Q: What does ML-r2SCAN give for a neutral vacancy on the In sublattice in NiIn₃ in Pnma, orthorhombic (In-rich growth conditions)?
A: The formation energy E_f is 0.6 eV.

Task: estimate the ML-r2SCAN result for a neutral vacancy on the Rh sublattice in Hf₄Rh₂Pt₃ in P4̄2m, tetragonal (Rh-rich growth conditions).
Answer: formation energy E_f 2.2 eV